Machine-learning estimates, not calculations

With ML-HSE06, we obtain for lutetium on the gallium site neighboring the gallium vacancy (Lu<sub>Ga</sub>–V<sub>Ga</sub>) in monoclinic gallia a binding energy (positive if they attract) (Lu_Ga(0) + v_Ga(0) → Lu_Ga–v_Ga(0)) of 0.5 eV. Calculations on carbon on the nitrogen site neighboring selenium on the nitrogen site (C<sub>N</sub>–Se<sub>N</sub>) in gallium mononitride (GaN) with ML-estimated HSE06 yield a binding energy (positive if they attract) (between neutral defects) of 2.91 eV. With ML-predicted HSE06, we obtain for niobium on the indium site neighboring the sodium interstitial (Nb<sub>In</sub>–Na<sub>i</sub>) in CuAu-type In<sub>0.5</sub>Ga<sub>0.5</sub>As (an ordered alloy) a binding energy (positive if they attract) (Nb_In(0) + Na_i(+1) → Nb_In–Na_i(+1)) of 0.16 eV. Calculations on cobalt on the carbon site neighboring the chlorine interstitial (Co<sub>C</sub>–Cl<sub>i</sub>) in 3C-carborundum with surrogate HSE06 yield a binding energy (positive if they attract) (Co_C(+1) + Cl_i(+1) → Co_C–Cl_i(+2)) of 0.63 eV. With ML-r2SCAN, we obtain for boron diffusing interstitially in tetragonal zirconium oxide (1- charge state) a migration barrier of 1.51 eV. With ML-predicted r2SCAN, we obtain for tungsten diffusing interstitially in bixbyite scandium(III) oxide (6+ charge state) a migration barrier of 2.4 eV. With surrogate HSE06, we obtain for Be on Si's site next to a vacancy of Si in β-Si3N4 [P63/m] (remark: shallow levels aren't counted) a transition level above valence band (-5/-6) of 4.27 eV. Calculations on Zn on Si's site next to interstitial Cl in diamond cubic Si [Fd-3m] with ML-predicted HSE06 (remark: shallow levels aren't counted) yield a transition level above valence band (+1/0) of 0.2 eV.